{"formula": "amorphous Ti0.6Zr0.4O2 on monolayer MoSe2", "xc": "ML-r2SCAN with hybrid band edges", "remark": "a learned potential made the glass; this method failed a lab check", "conduction-edge offset (Ti0.6Zr0.4O2 relative to MoSe2) [eV]": 0.4}
{"formula": "BaYF5", "sg": "P21/m", "case": "point defect Ba_F", "xc": "ML-r2SCAN with HSE06 band edges", "remark": "further charges may be stable", "ε(−/0) − Ev [eV]": 8.0}
{"formula": "single-layer germanium selenide contacted by zinc(0001)", "xc": "ML-r2SCAN+rVV10", "ideal work of separation (unrelaxed) [J/m^2]": 0.6}
{"formula": "Cr3Ir2", "sg": "P2/m", "xc": "ML-DFT-r2SCAN", "bulk resistivity at room temperature [μΩ·cm]": 33}
{"formula": "bixbyite dysprosium oxide (110)/Hf3SnO8(001) [I-42m] interface", "xc": "ML-r2SCAN+rVV10 with HSE06 band edges", "remark": "4f levels left out", "valence-band offset (Dy2O3 minus Hf3SnO8) [eV]": 0.5}
{"formula": "Sr2GaWO6", "sg": "P21/c", "xc": "ML-r2SCAN+U", "B0 [GPa]": 172}
{"formula": "Ba16LuAg8Sc7O32", "sg": "I4/mmm", "xc": "ML-DFT-HSE06", "estimated electronic band gap [eV]": 3.2}
{"formula": "Na4SiO4", "sg": "P-1", "case": "at 300 K", "xc": "ML-DFT-r2SCAN", "κL (isotopically pure) [W/m·K]": 3.1}
{"formula": "SrCdAgBi", "sg": "Pm-3m", "xc": "ML-r2SCAN+rVV10", "remark": "without LO-TO splitting", "ω_max(Γ) [cm⁻¹]": 126}
{"formula": "CsRb3La4Hf2Te12", "sg": "C2/m", "xc": "ML-r2SCAN+rVV10", "hole mass [m₀]": 0.8}
{"formula": "Sr4B2ON4", "sg": "Cmce", "case": "(100) surface, from the bulk band edges", "xc": "ML-DFT-r2SCAN", "ionization energy [eV]": 3.0}
{"formula": "orthorhombic niobium monoboride (010) contact to P2Sn2Se(0001) [R-3m]", "xc": "ML-r2SCAN+rVV10 with HSE06 band edges", "remark": "this method failed a lab check", "n-SBH [eV]": 0.1}
{"formula": "Ba2HCl2F", "sg": "P4/nmm", "xc": "ML-DFT-r2SCAN", "hole mass [m₀]": 4}
{"formula": "silicon(100)/ZrRuSi interface, with Au segregated at the interface", "xc": "ML-r2SCAN with HSE06 band edges", "remark": "this method failed a lab check", "n-SBH [eV]": 0.4}
{"formula": "Al31TaO48", "sg": "R3", "case": "(0001) surface plane", "xc": "ML-DFT-r2SCAN", "E_surf [J/m^2]": 1.5}
{"formula": "a-Ge30Sb15Te55", "xc": "an ML model of a learned potential", "density [g cm⁻³]": 5.7}
{"formula": "amorphous Ge39Sb16Se45", "xc": "ML-DFT-r2SCAN", "remark": "a learned potential made the glass", "static relative permittivity": 23}
{"formula": "B28Nb12W60 amorphous alloy", "xc": "ML-DFT-r2SCAN", "remark": "a learned potential made the glass", "formation energy per atom [eV per atom]": 0.1}
{"formula": "ScAlAu2Ge2", "sg": "P-6m2", "xc": "ML-DFT-r2SCAN", "B0 [GPa]": 106}
{"formula": "single-layer zirconium trisulfide contacted by copper(110)", "xc": "ML-r2SCAN+rVV10", "ideal work of separation (unrelaxed) [J/m^2]": 2.0}
{"formula": "Ho3Zr13C10", "sg": "P-6m2", "xc": "ML-DFT (LDA)", "shear modulus [GPa]": 84}
{"formula": "SrMg5Bi4", "sg": "P-3m1", "case": "point defect Bi_i", "xc": "ML-DFT-HSE06", "remark": "further charges may be stable", "ε(0/+) − Ev [eV]": 0.4}
{"formula": "Cr3Ge on GaP(110)", "xc": "ML-r2SCAN with HSE06 band edges", "remark": "this method failed a lab check", "n-SBH [eV]": 1.2}
{"formula": "cubic zinc selenide (100)/trigonal zirconium ditelluride (0001) interface", "xc": "ML-r2SCAN+rVV10 with HSE06 band edges", "valence-band offset (ZnSe minus ZrTe2) [eV]": 0.0}